Estimates, from a fitted model

ML-estimated elastic constant c11 [GPa]:
Fe0.58Mg0.42 130
Pt0.54Rh0.46 390
Zr3Ge 200
CeBi12Ru4 120
Ga0.9499Bi0.0501 80
Zn0.74Fe0.18Mg0.0752Co0.0048Al1.99O4 290
Ca3Cr2Mo4O18 130
Nb1.38Ru0.62 340
Ti4TeFe3 210
Zr(TeS4)2 45
SiY4Sn3 130
Cd0.02Mg0.98O 300
Mn2.43Fe0.4324Cu0.0376Ca0.12Al1.98Si3O12 310
RbNi3BiF10 120
Ti0.97Al0.03 170
Sn3TiO8 280
Mg3Al2Ge3O12 (Ia-3d) 270
KC6 460
Ti(PtO2)2 (P42/mbc) 270
Mn8Ga 160
P5Ga3 130
PrZnPS 130
Fe1.33Ni2.67 240
ErFe4Si6Rh9 310
Ca2Mg2Si 69
Zr3Sb4 160
Li2BiBr5 28
Y0.15Er0.85Si1.67 160
K2Ga2AgICl8 22
Si3Ni4F20 100
Mg0.53Ca0.47S (Fm-3m) 120
RbCl0.92F0.08 36